Predictions of a model fitted to DFT (not calculations).

formula, symmetry, case, functional, remark, result
CoRu3, #194, (0001)-oriented surface, an ML model of the study of adsorption in HSE06+D4 (starting from r2SCAN's structures), -, adsorption energy of H by HSE06+D4 -0.84 eV
"β-Al0.25In0.5Ga1.25O3/β-In0.25Al0.75GaO3 heterojunction, (−201) orientation, at the in-plane lattice constant of β-Ga2O3", -, -, an ML model of a dielectric-dependent hybrid + spin-orbit coupling, this method failed a lab check, hole barrier from the first layer into the second 0.33 eV
Sr4Al6O13, #217, "strontium vacancy (V_Sr) diffusion, ion charge: 2, path: the easiest", ML-r2SCAN on a learned potential's paths, -, migration barrier 1.86 eV
iridium, #166, Ga at infinite dilution, ML-r2SCAN+rVV10, -, heat of solution from its element -0.41 eV
Zr6NbIr5, #65, -, ML-r2SCAN, -, estimated band gap 0.00 eV
Mo(100) contact to 1L-PbI2, -, -, ML-r2SCAN+rVV10, -, unrelaxed work of separation 2.60 J/m²
Sr3LaY2Cu16Au6, Imma, -, ML-r2SCAN, -, formation energy -0.30 eV/atom
RbAuGeS3, #12, -, ML-r2SCAN+rVV10, -, hole mass 1.01 m_e
"Ti2GaC(10-10) [P6_3/mmc] contact on MgAl2O4(111) [Fd-3m], lattice match 3", -, -, ML-r2SCAN+rVV10 with HSE06 band edges, this method failed a lab check, electron barrier 2.50 eV
Gd2Rh, #194, (11-20)-oriented surface, an ML model of the study of adsorption in HSE06 (starting from r2SCAN's structures), -, adsorption energy of S by HSE06 -3.34 eV
"Pb0.5Sr0.5GeO3/PbTiO3 heterojunction, (001) orientation, at the in-plane lattice constant of SrTiO3", -, -, an ML model of a dielectric-dependent hybrid + spin-orbit coupling, this method failed a lab check, electron barrier from the first layer into the second 1.47 eV
amorphous Al0.6Pr0.4O1.5 on 4H-SiC, -, -, ML-r2SCAN with hybrid band edges, a learned potential made the glass; this method failed a lab check; 4f levels left out, electron barrier 0.82 eV